## SiMg2O6 [Cm]
ML-r2SCAN+U and HSE06 results
electronic permittivity: 2.45